- YbCuSi (space group P63/mmc): ML-r²SCAN ρ·λ 14.8 ×10⁻¹⁶ Ω m²